- ZnMnAsS6 (space group C2/c, #15): ML-r2SCAN+U (remark: without LO-TO splitting) ω_max(Γ) 387 cm-1
- TlFe3F12 (space group P4_12_12, #92): ML-r2SCAN+U (remark: without LO-TO splitting) ω_max(Γ) 644 cm-1
- LiErTi2O6 (space group P3, #143): ML-r2SCAN+rVV10 (remark: without LO-TO splitting) ω_max(Γ) 778 cm-1
- Sr3Co4P3O16 (space group P-1, #2): ML-r2SCAN+U (remark: without LO-TO splitting) ω_max(Γ) 1096 cm-1
- Ca3Cr2(SeO3)6 (space group R-3c): ML-r²SCAN (remark: without LO-TO splitting) ω_max(Γ) 882 cm-1
- Sr(NO3)2 (space group P-1): ML-r2SCAN+rVV10 (remark: without LO-TO splitting) ω_max(Γ) 1561 cm-1
- In6C3N2 (space group R-3m, #166): ML-r²SCAN (remark: without LO-TO splitting) ω_max(Γ) 839 cm-1
- LaIn2ScS6 (space group R3, #146): ML-r2SCAN+rVV10 (remark: without LO-TO splitting) ω_max(Γ) 339 cm-1